{"formula": "tetragonal Cu₂MgSnTe₄", "sg": "No. 121", "case": "Hᵢ center", "xc": "an ML model of the study of a defect (r²SCAN+rVV10, against HSE06's band edges)", "remark": "further charges may be stable", "defect's formation energy in mid-gap, under the growth that favours it [eV]": 1.7}
{"formula": "hexagonal Sr₂Ag₃In₆", "sg": "No. 189", "xc": "ML-r2SCAN", "plasma frequency [eV]": 3.7}